# Learned estimates of DFT results for materials that may not exist (not calculations)

## KCl(100)/ScAlCO(01-12) junction
ML-r2SCAN+rVV10 with HSE06 band edges results
valence offset (film less substrate): -5.08 eV

## Ni(111) grown on tetragonal BaTiO3(100)
ML-r2SCAN+rVV10 results
remark: this method failed a lab check
work of separation: 1.84 J/m²